Neural-network predictions

compound; symmetry; functional; conduction-band spin-splitting constant α [eV Å]
SrTa₂Se₆; C2/m, no. 12; ML-r2SCAN+SOC; 0.0000
Na₃NbO₃Se; P2₁/m, no. 11; ML-r2SCAN+SOC; 0.0000
Bi₂InO₂SeSCl; I4mm, no. 107; ML-r2SCAN+SOC; 0.2333
Pb₃SI₃Br; P2₁/m, no. 11; ML-r2SCAN+SOC; 0.0000
AgPtSbO₄; P1̄, no. 2; ML-r2SCAN+SOC; 0.0000
K₃TiS₃; C2/m, no. 12; ML-r2SCAN+SOC; 0.0000
YMg₃As₃; R3̄, no. 148; ML-r2SCAN+SOC; 0.0000
potassium tetrachromate; P2₁/c, no. 14; ML-r2SCAN+SOC; 0.0000
GaF₄; C2/m, no. 12; ML-r2SCAN+SOC; 0.0000
lead(IV) sulfide; Amm2, no. 38; ML-r2SCAN+SOC; 1.0177
CuZnBeGaS₄; P222₁, no. 17; ML-r2SCAN+SOC; 0.0604
BaAsO2I; Cmcm; ML-r2SCAN+SOC; 0.0000
LuYO₂(O₂); P3m1, no. 156; ML-r2SCAN+SOC; 0.0936
RbAuPSe₂O; C2/m, no. 12; ML-r2SCAN+SOC; 0.0000
KTlAgBr₃; Pbcn, no. 60; ML-r2SCAN+SOC; 0.0000
CsRb₂BaPb₂F₉; Cc, no. 9; ML-r2SCAN+SOC; 0.7272